Cr2Ni9Ir in P-1 / ML-DFT (r2SCAN) / ΔHf 0.03 eV/atom